Surrogate-model predictions

- SrMoO4(112) (scheelite structure)/AgMg(110) interface: estimated r²SCAN+rVV10 (remark: this method failed a lab check: a work of adhesion's change between two substrates) work of interfacial separation per unit area 0.74 J m⁻²
- cubic HfIr3(111) on rhombohedral Bi2Te2Se(0001): estimated r²SCAN+rVV10 (remark: this method failed a lab check: work of separation) interface separation energy 1.63 J m⁻²
- cubic Co(111) on cubic PbS(100): estimated r²SCAN+rVV10 (remark: this method failed a lab check: work of separation) interface separation energy 1.86 J m⁻²
- Fm-3m TaN(100) on Fm-3m DyH2(111): estimated r²SCAN+rVV10 interface separation energy 2.22 J m⁻²
- cubic Cu(111) on cubic V3Ge(111): estimated r²SCAN+rVV10 interface separation energy 3.36 J m⁻²
- cubic TiN(100) on hexagonal NiSb(10-10): estimated r²SCAN+rVV10 interface separation energy 0.9 J m⁻²
- Cmcm AgCuS(001) on Fd-3m Ge(111): estimated r²SCAN+rVV10 interface separation energy 1.74 J m⁻²
- hexagonal ZrB2(0001) on rhombohedral AgInO2(11-20): estimated r²SCAN+rVV10 (remark: this method failed a lab check: work of separation) interface separation energy 4.09 J m⁻²
- Pm-3m ErMg(110) on P4/mmm TiAl(001): estimated r²SCAN+rVV10 interface separation energy 2.96 J m⁻²
- cubic Rh2P(111) on hexagonal WC(10-11): estimated r²SCAN+rVV10 interface separation energy 3.61 J m⁻²
- cubic LaBi(100) on tetragonal MoSi2(001): estimated r²SCAN+rVV10 interface separation energy 1.68 J m⁻²
- rhombohedral KErS2(0001) on orthorhombic Ta3N5(001): estimated r²SCAN+rVV10 interface separation energy 0.6 J m⁻²
- NaF(001) (rock salt structure)/K(110) interface: estimated r²SCAN+rVV10 (remark: this method failed a lab check: a work of adhesion's change between two substrates) work of interfacial separation per unit area 0.21 J m⁻²
- cubic V3Ge(110) on orthorhombic PdSi(111): estimated r²SCAN+rVV10 interface separation energy 4.69 J m⁻²
- tetragonal YPO4(110) on tetragonal ZrSiO4(110): estimated r²SCAN+rVV10 interface separation energy 1.22 J m⁻²
- rhombohedral KErTe2(0001) on SiC(110) [F-43m]: estimated r²SCAN+rVV10 interface separation energy 0.41 J m⁻²